Approximate values from a learned model for real and hypothetical materials.

Al₄N [Cmce], (001) surface by ML-r²SCAN+rVV10 => surface formation energy 1.03 J/m^2
Mg₂TeSe [Cm], (401̄) surface by ML-r²SCAN+rVV10 => surface formation energy 0.53 J/m^2
Ba2SiSe4 [P21/m], (10-1) surface by ML-r²SCAN+rVV10 => VBM depth below vacuum 4.35 eV
Tm₉Cl₂O₁₂F [P3₁12] by ML-r2SCAN (remark: 4f levels left out) => predicted bandgap energy 4.57 eV